Surrogate-model predictions

| Formula | Method | Remark | Work of separation [J/m²] |
|---|---|---|---|
| film of VIr<sub>3</sub>(110) on TaB<sub>2</sub>(10-12) | ML-predicted r2SCAN+rVV10 | - | 4.8 |
| film of AgAlTe<sub>2</sub>(101) on SnO<sub>2</sub>(110) | ML-predicted r2SCAN+rVV10 | - | 1.3 |
| film of LiTl(110) on SeO<sub>2</sub>(100) | ML-predicted r2SCAN+rVV10 | this method failed a lab check: work of separation | 1.1 |
| film of TiGa<sub>3</sub>(101) on TmIn<sub>3</sub>(110) | ML-predicted r2SCAN+rVV10 | - | 2.2 |